Neural-network predictions for known or invented materials

Formula; Space group; Theory; Result
Ni35Mg7Y5B15; P4/mmm; ML-DFT (r2SCAN); predicted band gap 0.0 eV
Mn2TeO4; C2/c; ML-r²SCAN+U; electronic permittivity 4.7